At the ML-DD-RSH-CAM level, the point defect O_i in SrSiO3 (P21/c) (remark: further charges may be stable) shows a transition level above valence band (+1/0) of 2.65 eV.

According to ML-r²SCAN with HSE06 band edges, the point defect Si_Al in Al4CO4 (Cmc21) (remark: further charges may be stable) has a transition level above valence band (+1/0) of 4.56 eV.

According to ML-hybrid DFT (HSE06), the point defect Cu_i in PbO (P4/nmm) (remark: further charges may be stable) has a transition level above valence band (+1/0) of 1.89 eV.

According to ML-hybrid DFT (HSE06), the point defect v_V in TiV7O12 (P1) (remark: further charges may be stable) has a transition level above valence band (+1/0) of 0.38 eV.

According to ML-r²SCAN+rVV10 with HSE06 band edges, the point defect Sb_Al in ordered In0.75Al0.25Sb (P-43m) (remark: further charges may be stable) has a transition level above valence band (+1/0) of 0.69 eV.

At the ML-hybrid DFT (HSE06) level, interstitial Sr in Sr3As2 (Cmcm) (remark: further charges may be stable) shows a transition level above valence band (+1/0) of 1.35 eV.

At the ML-hybrid DFT (HSE06) level, the point defect H_i in CaZn3O4 (Cm) (remark: further charges may be stable) shows a transition level above valence band (+1/0) of 2.98 eV.

At the ML-r²SCAN+rVV10 with HSE06 band edges level, the point defect H_i in ordered Mg0.25Hg0.75Se (P-43m) (remark: further charges may be stable) shows a transition level above valence band (+1/0) of 0.76 eV.

At the ML-DD-RSH-CAM level, the point defect F_O in Mg4Zn7O11 (R-3m) (remark: further charges may be stable) shows a transition level above valence band (+1/0) of 5.23 eV.

According to ML-r²SCAN with HSE06 band edges, the point defect Cl_S in Sc2WS6 (P42/mnm) (remark: further charges may be stable) has a transition level above valence band (+1/0) of 0.82 eV.

At the ML-r²SCAN with HSE06 band edges level, Ni on Cu's site in CuZn2GaSe4 (I-42m) (remark: further charges may be stable) shows a transition level above valence band (+1/0) of 0.76 eV.

According to ML-hybrid DFT (HSE06), the point defect Se_As in TaRuAs (F-43m) (remark: further charges may be stable) has a transition level above valence band (+1/0) of 1.31 eV.

According to ML-r²SCAN with HSE06 band edges, the point defect Si_Ga in ordered Ga0.75Al0.25N (P-43m) (remark: further charges may be stable) has a transition level above valence band (+1/0) of 3.62 eV.

At the ML-hybrid DFT (HSE06) level, the point defect V_N in Zn2Ge2AsN3 (C2) (remark: further charges may be stable) shows a transition level above valence band (+1/0) of 1.63 eV.

According to ML-hybrid DFT (HSE06), Dy on Cu's site in Cu2HgSiTe3Se (Cm) (remark: further charges may be stable; 4f levels left out) has a transition level above valence band (+1/0) of 0.69 eV.